Machine-learning estimates for materials that may not exist (not calculations)

Bi15 Gd16 O48 Sb1 (12-32) surface (#146)
functional: ML-r2SCAN
VBM depth below vacuum: 4.42 eV

interface of Si1−xGex (x = 0.9375) with Si1−xSnx (x = 0.03125), strained to GaAs (001)
functional: ML-HSE06 with spin–orbit coupling
remark: this method failed a lab check
conduction band lineup (second layer measured from the first layer): -0.65 eV

non-crystalline N54H17B21Te8 (mass density 2.367 g cm⁻³)
functional: ML-r²SCAN+rVV10
remark: a learned potential made the glass
energy of formation ΔEf: -0.59 eV atom⁻¹

anti-Ruddlesden-Popper Ca4P2O
functional: ML-r2SCAN
effective mass of electrons: 0.37 m₀

interface of AlxGa1−xSb (x = 0.125) with GaAs1−xSbx (x = 0.3125), strained to GaSb (001)
functional: ML-HSE06 with spin–orbit coupling
remark: this method failed a lab check
valence band lineup (first layer measured from the second layer): 0.04 eV

AlMg on amorphous HfO2
functional: ML-r2SCAN
remark: a learned potential made the glass; this method failed a lab check
effective workfunction Φ_eff: 3.31 eV

Li1 O6 Sc1 Si2 (#61)
functional: ML-r2SCAN
compression modulus: 107 GPa

ScAu contact to F-terminated diamond (110)
functional: ML-r2SCAN
specific interface energy γi: -4.61 J/m^2

CdAs2S4 (P42/mbc)
functional: ML-r2SCAN
remark: without LO-TO splitting
top zone-centre optical mode: 397 cm^-1

Cu1 Mg1 N5 Th3 (#9)
functional: ML-r²SCAN+rVV10
shear modulus: 69 GPa

Cl4 Rb2 Se1 (103) surface (#123)
functional: ML-r2SCAN
VBM depth below vacuum: 5.50 eV

C4 O1 Sr1 V1 (#43)
functional: ML-HSE06
predicted band gap: 0.47 eV

non-crystalline 41.4La2O3–49.6SiO2–6.8Ta2O5–2.3Al2O3 (mol%)
functional: ML-r2SCAN
remark: a learned potential made the glass
per-atom formation energy: -3.42 eV atom⁻¹

TiAg2Zn4 (Cmmm)
functional: ML-r2SCAN
plasma frequency ωp: 4.81 eV

Cu2 O5 Sc2 Si2 Sr3 (#2)
functional: ML-HSE06
predicted band gap: 0.00 eV

Ca3 Ga1 N7 Si3 (#176)
functional: ML-r2SCAN
remark: without LO-TO splitting
top zone-centre optical mode: 1033 cm^-1